Machine-learning estimates, not calculations

With ML-predicted HSE06, we obtain for a complex of a native silicon interstitial and zirconium at the silicon position in quartz (silica) [#154] (remark: shallow levels aren't counted) a transition level above valence band (0/-1) of 6.21 eV. With ML-estimated HSE06, we obtain for Cd on Ge's site next to Cl on O's site in alpha-quartz GeO2 [P3121] (remark: shallow levels aren't counted) a transition level above valence band (0/-1) of 1.94 eV. Calculations on a complex of potassium in an interstitial position and nitrogen at the arsenic position in cubic aluminum arsenide with ML-predicted HSE06 (remark: shallow levels aren't counted) yield a transition level above valence band (+1/-1) of 1.96 eV. Calculations on a complex of vanadium in an interstitial position and substitutional gallium in c-silicon with ML-estimated HSE06 (remark: shallow levels aren't counted) yield a transition level above valence band (+1/0) of 0.88 eV. With ML-predicted HSE06, we obtain for Ca on Hf's site next to Te on O's site in monoclinic HfO2 [P21/c] (remark: shallow levels aren't counted) a transition level above valence band (+2/0) of 1.86 eV. With estimated HSE06, we obtain for a complex of carbon in an interstitial position and arsenic at the sulfur position in sphalerite (zinc sulfide) (remark: shallow levels aren't counted) a transition level above valence band (-1/-2) of 3.27 eV. Calculations on a complex of sodium in an interstitial position and fluorine at the oxygen position in HZO [#7] (modeled as an ordered alloy) with surrogate HSE06 (remark: shallow levels aren't counted) yield a transition level above valence band (0/-2) of 5.23 eV. With ML-HSE06, we obtain for a complex of selenium at the oxygen position and lanthanum at the aluminum position in theta-alumina (remark: shallow levels aren't counted) a transition level above valence band (+2/+1) of 1.45 eV. With ML-predicted HSE06, we obtain for a complex of phosphorus at the zinc position and lithium at the zinc position in zinc-blende ZnSe (remark: shallow levels aren't counted) a transition level above valence band (0/-2) of 2.15 eV. Calculations on Mg on Si's site next to Zr on Si's site in beta-Si3N4 [P63/m] with estimated HSE06 (remark: shallow levels aren't counted) yield a transition level above valence band (-1/-2) of 1.52 eV. Calculations on K on B's site next to W on B's site in cubic BAs [F-43m] with estimated HSE06 (remark: shallow levels aren't counted) yield a transition level above valence band (+2/+1) of 0.31 eV. With ML-HSE06, we obtain for a complex of yttrium at the gallium position and sodium at the indium position in IGZO [#10] (modeled as an ordered alloy) (remark: shallow levels aren't counted) a transition level above valence band (0/-1) of 0.68 eV.